Estimated by a model fitted to DFT

Q: What does surrogate r2SCAN give for Ta on the Ge site paired with a Ge vacancy [+2] in germanium?
A: The migration barrier is 1.61 eV.

Task: estimate the ML-estimated HSE06 result for interstitial Ga diffusion in ZnS (space group F-43m) (zinc-blende, charge -1).
Answer: kinetic barrier to long-range diffusion 0.98 eV

Q: What does estimated HSE06 give for vacancy-assisted P on Ti sites (with V_Ti) in the -3 charge state in rutile TiO2?
A: The migration barrier is 1.98 eV.

Task: estimate the ML-estimated r2SCAN result for the +1 state of interstitial Al atoms in zinc-blende InP.
Answer: hopping barrier for long-range diffusion 1.25 eV

Task: estimate the ML-predicted r2SCAN result for the +1 state of mobile interstitial N in bixbyite In2O3.
Answer: rate-limiting migration barrier 1.54 eV

Q: What does estimated r2SCAN give for vacancy-assisted W on Ga sites (with V_Ga) in the -3 charge state in GaN (space group P63mc) (wurtzite)?
A: The migration barrier is 2.7 eV.

Q: What does ML-estimated r2SCAN give for the +1 state of the Re interstitial in SiGe (ordered zinc-blende)?
A: The activation energy for migration is 1.36 eV.

Task: estimate the surrogate r2SCAN result for the +4 state of Cr interstitial in ZrO2 (space group P42/nmc) (tetragonal).
Answer: rate-limiting migration barrier 2.45 eV

Task: estimate the surrogate r2SCAN result for Be on B moving with a neighbouring V_B in charge state -4 in cubic BN.
Answer: energy barrier for diffusion (excluding formation) 2.99 eV

Q: What does estimated r2SCAN give for the interstitial Pt atom carrying total charge +4 in ZrSiO4 (zircon-type)?
A: The migration energy is 1.46 eV.

Q: What does estimated r2SCAN give for the He interstitial carrying total charge +2 in 4H-SiC?
A: The migration enthalpy is 1.96 eV.

Task: estimate the ML-predicted r2SCAN result for Pt interstitial with charge +2 in LiTaO3 (space group R3c) (rhombohedral).
Answer: migration barrier 2.13 eV